Compound	Space group	Method	Saturation magnetization [T]
YNiSe3	Pnma	ML-DFT-r2SCAN	0.025